# Approximate values from a learned model for known or invented materials (not first-principles results)

Calculations on Cu2CdGeTe3Se [Cm, #8] with ML-HSE06+D3 yield a predicted VBM–CBM gap of 0.74 eV.

With ML-r²SCAN, we obtain for the (021) surface plane of ScRhZn [Cmcm, #63] a work function Φ of 3.43 eV.

With ML-r²SCAN+rVV10, we obtain for NaGaS2 [I-42d, #122] a static dielectric constant κ of 7.9.

Calculations on the NbPtSi–Si(111) interface with ML-r²SCAN yield an interface energy E_int of 0.91 J/m^2.

With ML-GGA-PBEsol, we obtain for the (10-10) surface plane of Mn2GeC [P63/mmc, #194] a surface energy σ of 1.75 J/m^2.

With ML-r²SCAN, we obtain for Li in W at 650 K a ΔG_seg (bulk → GB) of -0.82 eV.

With ML-r²SCAN+rVV10, we obtain for the (001) surface plane of Ti15In2Ir3S30 [P4mm, #99] a work function Φ of 4.98 eV.

With ML-RPBE, we obtain for the (211) surface plane of copper(II) tantalate [P42/mnm, #136] a hydrogen adsorption energy calculated with the RPBE functional of -1.17 eV.